Learned estimates of DFT results (not simulated directly):

Task: estimate the ML-RPBE result for a (001)-oriented Pt2AuB2 surface [I4/mmm].
Answer: RPBE ΔE_ads(*S) -0.3 eV